According to ML-DFT-r2SCAN, the AgCo10Zn4Si5(120) surface (I4/m) has an adsorption energy of H by r2SCAN of -0.77 eV.
At the ML-BEEF-vdW, on RPBE's structures level, the Zr4InN5(103) surface (Immm) shows an adsorption energy of O by BEEF-vdW of -1.07 eV.